A fitted model's guesses:

Compound & Theory & Result \\
\hline
tetragonal Ba$_2$HfS$_4$ (110)/rhombohedral gallium oxide (0001) interface & ML-r²SCAN+rVV10 with HSE06 band edges & valence band offset of Ba$_2$HfS$_4$ with respect to Ga$_2$O$_3$ 2.01 eV \\
tetragonal Cu$_2$CdSiTe$_4$ (110)/trigonal tellurium (10$\bar{1}$0) interface & ML-r²SCAN+rVV10 with HSE06 band edges & valence band offset of Cu$_2$CdSiTe$_4$ with respect to Te -0.27 eV \\
P4/nmm SrTiN2(001) on R-3m RbYS2(10-14) & ML-r²SCAN+rVV10 with HSE06 band edges & valence band offset of SrTiN$_2$ with respect to RbYS$_2$ 0.89 eV \\
P-3m1 Ge2As2Te5(0001) on P63/mmc BN(0001) & ML-r²SCAN+rVV10 with HSE06 band edges & valence band offset of Ge$_2$As$_2$Te$_5$ with respect to BN 2.10 eV \\
orthorhombic silicon disulfide (100)/tetragonal copper gallium diselenide (101) interface & ML-r²SCAN+rVV10 with HSE06 band edges & valence band offset of SiS$_2$ with respect to CuGaSe$_2$ -1.75 eV \\
tetragonal magnesium fluoride (110)/orthorhombic Sr$_2$In$_2$O$_5$ (100) interface & ML-r²SCAN+rVV10 with HSE06 band edges & valence band offset of MgF$_2$ with respect to Sr$_2$In$_2$O$_5$ -5.04 eV \\
F-43m GaSb(100) on Fd-3m Ca2Ta2O7(100) & ML-r²SCAN+rVV10 with HSE06 band edges & valence band offset of GaSb with respect to Ca$_2$Ta$_2$O$_7$ 2.37 eV \\
cubic boron arsenide (110)/tetragonal copper indium sulfide (110) interface & ML-r²SCAN+rVV10 with HSE06 band edges & valence band offset of BAs with respect to CuInS$_2$ 0.64 eV \\
tetragonal AgYTe$_2$ (001)/c-BN (100) interface & ML-r²SCAN+rVV10 with HSE06 band edges & valence band offset of AgYTe$_2$ with respect to BN 1.72 eV \\
zircon-type zirconium silicate (110)/hexagonal molybdenum ditelluride (0001) interface, lattice match 2 & ML-r²SCAN+rVV10 with HSE06 band edges & valence band offset of ZrSiO$_4$ with respect to MoTe$_2$ -4.28 eV \\
F-43m CdTe(110) on Pm-3m BaZrO3(110) & ML-r²SCAN+rVV10 with HSE06 band edges & valence band offset of CdTe with respect to BaZrO$_3$ 2.21 eV \\
cubic magnesium aluminate (100)/tetragonal Cu$_2$CdSiTe$_4$ (001) interface & ML-r²SCAN+rVV10 with HSE06 band edges & valence band offset of MgAl$_2$O$_4$ with respect to Cu$_2$CdSiTe$_4$ -3.84 eV \\
tetragonal Hg$_2$GeSe$_4$ (001)/monoclinic AlGa$_3$N$_4$ (010) [wurtzite (11-20)] interface & ML-r²SCAN+rVV10 with HSE06 band edges & valence band offset of Hg$_2$GeSe$_4$ with respect to AlGa$_3$N$_4$ 0.34 eV \\
cubic sodium chloride (100)/trigonal barium zincate (01$\bar{1}$2) interface & ML-r²SCAN+rVV10 with HSE06 band edges & valence band offset of NaCl with respect to BaZnO$_2$ -1.81 eV \\
Fm-3m HfO2(111) on I-4 Cu2ZnSnS4(001), fit 3 & ML-r²SCAN+rVV10 with HSE06 band edges & valence band offset of HfO$_2$ with respect to Cu$_2$ZnSnS$_4$ -2.96 eV \\
cubic zinc gallate (100)/rhombohedral IGZO (11$\bar{2}$0) interface & ML-r²SCAN+rVV10 with HSE06 band edges & valence band offset of ZnGa$_2$O$_4$ with respect to InGaZnO$_4$ -0.91 eV \\